Machine-learning estimates, not calculations

Compound  Symmetry  System  Method  Remark  Result
monoclinic HfO2  P21/c  Cr at an interstitial site complexed with the O self-interstitial  surrogate HSE06 hybrid DFT  shallow levels aren't counted  trap depth E_c − E_t (3+/2+) 4.5 eV
alpha-quartz SiO2  P3221  C-on-Si substitution complexed with a Lu-on-Si substitution  surrogate HSE06 hybrid DFT  shallow levels aren't counted  trap depth E_c − E_t (0/−) 5.46 eV
α-Al2O3  R-3c  As on O's site next to Ga on Al's site  ML-estimated HSE06 hybrid DFT  shallow levels aren't counted  trap depth E_c − E_t (2+/+) 6.25 eV
4H-SiC  P63mc  S-on-C substitution complexed with a Zr-on-Si substitution  surrogate HSE06 hybrid DFT  shallow levels aren't counted  trap depth E_c − E_t (+/0) 0.42 eV
periclase (MgO)  -  In-on-Mg substitution complexed with a Li-on-Mg substitution  estimated HSE06 hybrid DFT  shallow levels aren't counted  trap depth E_c − E_t (0/−) 0.04 eV
cubic CeO2  -  Be-on-Ce substitution complexed with C at an interstitial site  ML-predicted HSE06 hybrid DFT  shallow levels aren't counted  trap depth E_c − E_t (4+/2+) 2.82 eV
β-Si3N4  -  Mn-on-Si substitution complexed with a Zn-on-Si substitution  estimated HSE06 hybrid DFT  shallow levels aren't counted  trap depth E_c − E_t (3−/4−) 1.52 eV
β-Ga2O3  -  P-on-Ga substitution complexed with a Sr-on-Ga substitution  ML-HSE06 hybrid DFT  shallow levels aren't counted  trap depth E_c − E_t (2+/+) 3.79 eV
rutile SnO2  P42/mnm  F on O's site next to Mo on Sn's site  ML-HSE06 hybrid DFT  shallow levels aren't counted  trap depth E_c − E_t (2+/+) 0.71 eV
C-type Sc2O3  -  Ti-on-Sc substitution complexed with an Y-on-Sc substitution  estimated HSE06 hybrid DFT  shallow levels aren't counted  trap depth E_c − E_t (+/0) 1.7 eV
bixbyite Y2O3  -  Ta-on-Y substitution complexed with a Zr-on-Y substitution  ML-estimated HSE06 hybrid DFT  shallow levels aren't counted  trap depth E_c − E_t (3+/2+) 1.44 eV
tetragonal HfSiO4  I41/amd  Al-on-Hf substitution complexed with vanadium at an interstitial site  ML-HSE06 hybrid DFT  shallow levels aren't counted  trap depth E_c − E_t (2−/3−) 0.07 eV
ZnTe  F-43m  Ge on Zn's site next to N on Te's site  surrogate HSE06 hybrid DFT  shallow levels aren't counted  trap depth E_c − E_t (+/−) 1.13 eV
monoclinic InGaZnO4  P2/m  La-on-In substitution complexed with an O antisite on the Zn site, an ordered alloy  ML-estimated HSE06 hybrid DFT  shallow levels aren't counted  trap depth E_c − E_t (+/0) 1.41 eV
diamond-cubic Ge  Fd-3m  K on Ge's site next to interstitial Mn  surrogate HSE06 hybrid DFT  shallow levels aren't counted  trap depth E_c − E_t (2+/+) 0.74 eV
zinc-blende SiGe  F-43m  C on Si's site next to interstitial Na, an ordered alloy  surrogate HSE06 hybrid DFT  shallow levels aren't counted  trap depth E_c − E_t (+/−) 0.05 eV